{"formula": "CaI2(0001)/Sb2TeSe2(0001) interface, coincidence cell 2", "xc": "ML-r2SCAN+rVV10", "shortest interatomic distance across the interface [Å]": 3.89}
{"formula": "Al7Cu2F22Ta", "sg": "Immm", "xc": "ML-r2SCAN+U", "predicted band gap including spin-orbit coupling [eV]": 1.49}
{"formula": "Ca2CuNbO6", "sg": "P-1", "xc": "ML-r2SCAN+U", "magnetization M [μ_B/atom]": 0.000}
{"formula": "Ca4Co3La2RhSr6", "sg": "Pnma", "xc": "ML-r²SCAN", "imaginary dielectric function ε_2 (interband only) at 1 eV": 28.5}
{"formula": "TaSi2(10-10)/Hf3Al3C5(0001) interface", "xc": "ML-r2SCAN+rVV10", "Φ(TaSi2) − Φ(Hf3Al3C5) [eV]": 0.93}
{"formula": "scandium niobate", "sg": "Pnna", "xc": "ML-r²SCAN", "predicted smallest direct gap [eV]": 3.97}
{"formula": "B5CNi2UZr5", "sg": "P4mm", "xc": "ML-r²SCAN", "ε_1 at 633 nm": 1.9}
{"formula": "Ag2F6Sn", "sg": "P21/c", "xc": "ML-r²SCAN", "vib. free energy (600 K) [meV/atom]": -149}
{"formula": "F7HfKZn", "sg": "Pnna", "xc": "ML-r2SCAN shifted to the HSE06 gap", "E_onset (direct absorption, α = 1/μm) [eV]": 8.74}
{"formula": "CrMn2O4Si", "sg": "C2/m", "case": "T = 300 K", "xc": "ML-r2SCAN+U", "frequency below which phonons contribute 90% of κ_L [1/cm]": 219}
{"formula": "LaZrBO5", "sg": "C2/c", "xc": "ML-r2SCAN + spin-orbit coupling", "valence-band spin-splitting constant [eV Å]": 0.0000}
{"formula": "Ag7MgSr2", "sg": "P-4m2", "xc": "ML-r²SCAN", "imaginary dielectric function ε_2 (interband only) at 1.5 eV": 14.2}
{"formula": "ordered Mg0.25Zn0.75Se", "sg": "P-43m", "xc": "ML-r2SCAN+rVV10", "predicted minimum vertical band gap in the presence of SOC [eV]": 1.95}
{"formula": "Au8IrNbSr6", "sg": "I4/m", "xc": "ML-r²SCAN", "N(E_F) [per eV per atom]": 0.537}
{"formula": "thorium oxide", "sg": "P21212", "xc": "ML-r²SCAN", "energy offset between the first and second valence bands [eV]": 0.025}
{"formula": "C6H4ZnF3O2", "sg": "P-1", "xc": "ML-r2SCAN+rVV10 shifted to the HSE06 gap", "predicted energy difference ΔE (absorption onset minus band gap) [eV]": 0.070}